Machine-learning estimates, not calculations

Crystal, Theory, Remark, Result
cubic Mo(110)/rhombohedral RbPrSe₂(10-14), ML-predicted r2SCAN+rVV10, this method failed a lab check: work of separation, separation work 1.46 J/m2
W(100) (Im-3m)/hexagonal FeSn(10-10), ML-predicted r2SCAN+rVV10, -, separation work 3.43 J/m2
orthorhombic Cr₃C₂(001)/cubic LiAlSi(110), ML-predicted r2SCAN+rVV10, this method failed a lab check: work of separation, separation work 2.83 J/m2
R-3m B6P(01-12) on Fm-3m K2S(111), ML-predicted r2SCAN+rVV10, -, separation work 0.28 J/m2
hexagonal Tm(0001)/rhombohedral KHoS₂(0001), ML-predicted r2SCAN+rVV10, this method failed a lab check: work of separation, separation work 0.52 J/m2
hexagonal PdTe(10-10)/tetragonal Cu₂CdSnS₄(001), ML-predicted r2SCAN+rVV10, this method failed a lab check: work of separation, separation work 0.41 J/m2
Fm-3m K2Pt(110) on P21/m HfSe3(001), ML-predicted r2SCAN+rVV10, -, separation work 0.83 J/m2
tetragonal Gd₂BiO₂(103)/orthorhombic Ti₆Ge₅(011), ML-predicted r2SCAN+rVV10, -, separation work 2.26 J/m2
P63/mmc Os(10-10) on I-4 BAsO4(100), ML-predicted r2SCAN+rVV10, this method failed a lab check: work of separation, separation work 1.86 J/m2
trigonal CaZn₂As₂(0001)/orthorhombic BaZnOS(011), ML-predicted r2SCAN+rVV10, -, separation work 0.84 J/m2
cubic Pd₃Sn(111)/hexagonal ZrNi₃(10-11), ML-predicted r2SCAN+rVV10, -, separation work 3.42 J/m2
monoclinic Nb₂Se(001)/rhombohedral Y₂C(10-14), ML-predicted r2SCAN+rVV10, -, separation work 1.72 J/m2
I4/mcm Co2B(110) on P-62m CaAgAs(10-10), ML-predicted r2SCAN+rVV10, this method failed a lab check: work of separation, separation work 2.93 J/m2
tetragonal GdVO₄(100)/cubic ZrO₂(111), ML-predicted r2SCAN+rVV10, -, separation work 1.21 J/m2
cubic Ir₂P(100)/cubic MgSe₂(100), ML-predicted r2SCAN+rVV10, this method failed a lab check: work of separation, separation work 2.35 J/m2
TiSi₂(021) (Cmcm)/cubic CaO(100), ML-predicted r2SCAN+rVV10, this method failed a lab check: work of separation, separation work 1 J/m2
TiO₂(100) (P4₂/mnm)/rhombohedral AlF₃(10-11), ML-predicted r2SCAN+rVV10, -, separation work 1.2 J/m2
I4/mmm SrGa4(103) on I41/amd ZrSiO4(100), ML-predicted r2SCAN+rVV10, this method failed a lab check: work of separation, separation work 0.74 J/m2
cubic BaMoO₃(100)/cubic NiO(100), ML-predicted r2SCAN+rVV10, this method failed a lab check: work of separation, separation work 2.66 J/m2
TaN(10-10) (P-6m2)/cubic HfN(100), ML-predicted r2SCAN+rVV10, -, separation work 2.55 J/m2
tetragonal Mn₃Ga(001)/cubic CoSi(100), ML-predicted r2SCAN+rVV10, -, separation work 3.5 J/m2
I4/mcm Mo5Ge3(101) on Pnma K2SO4(100), ML-predicted r2SCAN+rVV10, this method failed a lab check: work of separation, separation work 0.48 J/m2
Ga-terminated Ti₂GaC(0001) (211 MAX structure)–Ni(111) interface, ML-predicted r2SCAN+rVV10, "this method has passed no lab check, and failed one on pairs that react", ideal work of separation (W_sep) 4.27 J/m2
Pm-3n Nb3Pt(111) on Pmc21 AlGaN2(100) [wurtzite (11-20)], ML-predicted r2SCAN+rVV10, this method failed a lab check: work of separation, separation work 3.33 J/m2